Estimated by a model fitted to DFT

With estimated r2SCAN+rVV10, we obtain for C2/m Al2O3(100) on Fm-3m Li2S(110) a work of separation of 0.7 J/m².
With estimated r2SCAN+rVV10, we obtain for Cmcm TiSi2(001) on Fm-3m Ca(111) a work of separation of 1.8 J/m².
Calculations on the TiSi2(001) [Fddd]/cubic GaAs(111)B interface with estimated r2SCAN+rVV10 (remark: this method failed a lab check: work of separation) yield a work of separation of 1.7 J/m².
With estimated r2SCAN+rVV10, we obtain for the cubic LaRu2(111)/face-centered cubic Pb(111) interface a work of separation of 2 J/m².
Calculations on the cubic LaCd(100)/face-centered cubic Th(100) interface with estimated r2SCAN+rVV10 yield a work of separation of 1.7 J/m².
Calculations on the trigonal Ni2In3(0001)/pyrite-type PdAs2(111) interface with estimated r2SCAN+rVV10 yield a work of separation of 2.2 J/m².
With estimated r2SCAN+rVV10, we obtain for the tetragonal BiOCl(001)/trigonal Ho2O2Se(01-11) interface a work of separation of 0.4 J/m².
Calculations on Cd(0001) on top of Ta-terminated TaB2(0001) (aluminium diboride structure) with estimated r2SCAN+rVV10 (remark: this method has passed no lab check, and failed one on pairs that react) yield a work of separation of 3.1 J/m².
Calculations on P63/mmc Cr2AlC(0001) on Fm-3m Pt(100) with estimated r2SCAN+rVV10 yield a work of separation of 5.9 J/m².
With estimated r2SCAN+rVV10, we obtain for the cubic Laves phase PrMg2(111)/cubic HfW2(110) interface a work of separation of 3.3 J/m².
Calculations on the cubic Laves phase LuIr2(100)/rhombohedral KPrO2(10-14) interface with estimated r2SCAN+rVV10 (remark: this method failed a lab check: work of separation) yield a work of separation of 1.3 J/m².
With estimated r2SCAN+rVV10, we obtain for the tetragonal Mo2N(001)/β-TeO3(11-20) interface (remark: this method failed a lab check: work of separation) a work of separation of 4.7 J/m².
With estimated r2SCAN+rVV10, we obtain for P4/mmm BaNb4O6(001) on I41md NbAs(001) a work of separation of 2.7 J/m².
Calculations on the β-Mn-type Mo3Al2C(110)/orthorhombic Al2TiO5(010) interface with estimated r2SCAN+rVV10 (remark: this method failed a lab check: work of separation) yield a work of separation of 1.7 J/m².
Calculations on the hexagonal MoP(10-10)/trigonal MgBe2N2(10-11) interface with estimated r2SCAN+rVV10 (remark: this method failed a lab check: work of separation) yield a work of separation of 0.7 J/m².
With estimated r2SCAN+rVV10, we obtain for the hexagonal Co(10-10)/triclinic HfZrO4(001) [baddeleyite (001)] interface (remark: this method failed a lab check: work of separation) a work of separation of 1.6 J/m².